Machine-learning estimates, not calculations

2H-WSe2 (space group P63/mmc, hexagonal), Mn_W–C_W center
functional: estimated DFT-HSE06
E_b for (C_W–Mn_W) (q = +1) from C_W (q = 0) + Mn_W (q = +1) (positive if bound): 0.15 eV

wurtzite GaN (space group P63mc), Cu on Ga's site next to Re on Ga's site
functional: ML-estimated DFT-HSE06
E_b for (Cu_Ga–Re_Ga) (q = +2) from Cu_Ga (q = -1) + Re_Ga (q = +3) (positive if bound): 1.6 eV